Machine-learning estimates, not calculations

cubic NbO(100) covered by MAX-phase Zr2InN(0001)
functional: estimated r²SCAN+rVV10
work of separation: 4 J/m²

monoclinic AlNbO4(20-1) covered by orthorhombic Ca2Ge(001)
functional: estimated r²SCAN+rVV10
work of separation: 0.94 J/m²

tetragonal Nb3B2(111) covered by fcc Au(110)
functional: estimated r²SCAN+rVV10
work of separation: 3.59 J/m²

chalcopyrite CuInTe2(110) covered by tetragonal MoSi2(101)
functional: estimated r²SCAN+rVV10
remark: this method failed a lab check: work of separation
work of separation: 1.41 J/m²

rhombohedral RbYS2(10-14) covered by tetragonal FePd(101)
functional: estimated r²SCAN+rVV10
remark: this method failed a lab check: work of separation
work of separation: 1.02 J/m²

orthorhombic Au2O3(110) covered by fcc Au(100)
functional: estimated r²SCAN+rVV10
remark: this method failed a lab check: work of separation
work of separation: 2.35 J/m²

hexagonal Tm(10-11) covered by hexagonal Tc(10-11)
functional: estimated r²SCAN+rVV10
work of separation: 3.88 J/m²

orthorhombic BaCO3(001) covered by orthorhombic AlInN2(010) [wurtzite (10-10)]
functional: estimated r²SCAN+rVV10
work of separation: 1.24 J/m²

rhombohedral Ga2O3(10-11) covered by cubic HoTe(100)
functional: estimated r²SCAN+rVV10
remark: this method failed a lab check: work of separation
work of separation: 1.83 J/m²

hexagonal BaAgP(0001) covered by tetragonal TiAl3(101)
functional: estimated r²SCAN+rVV10
remark: this method failed a lab check: work of separation
work of separation: 0.93 J/m²

cubic BP(100) covered by rhombohedral Tl2O(0001)
functional: estimated r²SCAN+rVV10
work of separation: 0.46 J/m²

rhombohedral MgCN2(01-12) covered by tetragonal Hf3Ge2(111)
functional: estimated r²SCAN+rVV10
remark: this method failed a lab check: work of separation
work of separation: 1.14 J/m²

monoclinic LaVO4(001) covered by trigonal Sb2Te(0001)
functional: estimated r²SCAN+rVV10
remark: this method failed a lab check: work of separation
work of separation: 0.29 J/m²

P4/mmm TiAlN2(110) [rock salt (100)] on Imma BaPbO3(100)
functional: estimated r²SCAN+rVV10
remark: this method failed a lab check: work of separation
work of separation: 3.55 J/m²

tetragonal ZrO2(101) covered by cubic FeRh(111)
functional: estimated r²SCAN+rVV10
remark: this method failed a lab check: work of separation
work of separation: 1.78 J/m²

orthorhombic NiSi(111) covered by cubic LaZn(110)
functional: estimated r²SCAN+rVV10
work of separation: 2.95 J/m²